Calculated results with some random noise added

- HfO2 [Pca21], single Sc atom replacing Hf paired with substitutional Ti on the Hf site at nearest-neighbour distance: approximate HSE06 (remark: the host may rearrange around Sc_Hf–Ti_Hf(+1); the host may rearrange around Sc_Hf(+1)) energy released by the reaction Sc_Hf(+1) + Ti_Hf(0) → Sc_Hf–Ti_Hf(+1) 0.09 eV
- 4H-SiC, nearest-neighbor pair of a vacancy on the C site and a missing C atom: approximate HSE06 binding energy of the pair in charge state +2 1.1 eV
- argutite (GeO2), Al_Ge-V_O complex: approximate HSE06 energy gain upon Al_Ge(-1) + v_O(0) → Al_Ge–v_O(-1) 0.03 eV
- zinc-blende GaSb [F-43m], H interstitial beside substitutional Zn on the Ga sublattice: approximate HSE06 binding energy for E_F pinned at mid-gap 0.59 eV
- zinc-blende GaAs, complex of sulfur replacing an arsenic atom and interstitial hydrogen: approximate HSE06 energy gain upon S_As(+1) + H_i(-1) → S_As–H_i(0) 0.83 eV
- wurtzite GaN [P63mc], complex of a C atom occupying a N site and substitutional P on the N sublattice: approximate HSE06 binding energy of the neutral pair 0.4 eV
- α-Al2O3, nearest-neighbor pair of the Al vacancy and a Zn atom occupying an Al site: approximate HSE06 (remark: Zn_Al–v_Al(+2) can rearrange into a lower defect; Zn_Al–v_Al can rearrange into a lower defect; v_Al(+3) can rearrange into a lower defect; the host may rearrange around v_Al(+3); v_Al can rearrange into a lower defect) binding energy (positive if they attract) (Fermi level at the valence band's top) -0.27 eV
- zinc-blende CdTe, Cd monovacancy and substitutional P on the Te site on neighbouring sites: approximate HSE06 (remark: P_Te–v_Cd can rearrange into a lower defect) energy lowering upon pairing, P_Te(-1) + v_Cd(-1) → P_Te–v_Cd(-2) 0.23 eV
- diamond cubic Si [Fd-3m], complex of a Te atom occupying a Si site and substitutional Zn on the Si sublattice: approximate HSE06 neutral-state association energy 3.19 eV
- quartz (SiO2) [P3221], B on the Si sublattice directly beside P substituting for Si: approximate HSE06 binding energy of the complex formed via B_Si(-1) + P_Si(+1) → B_Si–P_Si(0) 1.39 eV
- hexagonal La2O3, nearest-neighbor pair of zirconium at a lanthanum site and nitrogen in place of one oxygen atom: approximate HSE06 binding energy at E_F = the conduction band's bottom 0.17 eV
- HfZrO4 [Pc], substitutional La on the Hf site and substitutional Al on the Zr site side by side, an ordered alloy: approximate HSE06 (remark: the host may rearrange around Al_Zr–La_Hf(0)) binding energy of the neutral pair 2.18 eV
- bulk 2H-WS2, W vacancy next to O on the S sublattice: approximate HSE06 (remark: O_S–v_W(-3) may not be converged; v_W(-3) may not be converged) binding energy (positive if they attract) (O_S(0) + v_W(-3) → O_S–v_W(-3)) 0.37 eV
- wurtzite AlN, complex of substitutional Y on the Al site and Ge on the Al sublattice at nearest-neighbour separation: approximate HSE06 binding energy (positive if they attract) (between neutral defects) 0.58 eV
- wurtzite ZnO, gallium substituting for zinc paired with sulfur substituting for oxygen: approximate HSE06 neutral binding energy -0.35 eV
- monoclinic Ga2O3, Zn-on-Ga substitution and N on the O sublattice side by side: approximate HSE06 (remark: the host may rearrange around N_O–Zn_Ga(+4)) binding energy for N_O(+4) + Zn_Ga(0) → N_O–Zn_Ga(+4) 1.47 eV
- BN [F-43m], S_N-S_N complex: approximate HSE06 equilibrium binding energy at mid-gap -0.61 eV
- monoclinic ZrO2, first-neighbour pair formed by substitutional Hf on the Zr site and the Hf_Zr substitutional defect: approximate HSE06 charge-neutral pair binding energy 0.32 eV
- diamond-cubic Ge, extra H atom between lattice sites and the C_Ge substitutional defect on neighbouring sites: approximate HSE06 energy released by the reaction C_Ge(0) + H_i(0) → C_Ge–H_i(0) 1.49 eV
- zinc-blende AlAs, empty As lattice site next to the Te-on-As substitution: approximate HSE06 (remark: Te_As–v_As can rearrange into a lower defect) binding energy (attraction positive) for Te_As(+1) + v_As(-1) → Te_As–v_As(0) 0.95 eV
- zinc-blende ZnTe, N_Te-H_i pair: approximate HSE06 binding energy (positive if they attract) (between neutral defects) 4.22 eV
- crystalline InGaZnO4, with Ga and Zn ordered in rows, Zn substituting for Ga next to Si on the Ga sublattice: approximate HSE06 charge-neutral pair binding energy 2.54 eV
- bixbyite In2O3 [Ia-3], N on O's site next to interstitial H: approximate HSE06 charge-conserving binding energy for N_O(-1) + H_i(+1) → N_O–H_i(0) 1.12 eV
- rutile SnO2, Zn-on-Sn substitution adjacent to Ga at a site normally held by Sn: approximate HSE06 (remark: the host may rearrange around Ga_Sn–Zn_Sn(-1)) complex binding energy, Ga_Sn(-1) + Zn_Sn(0) → Ga_Sn–Zn_Sn(-1) 1.11 eV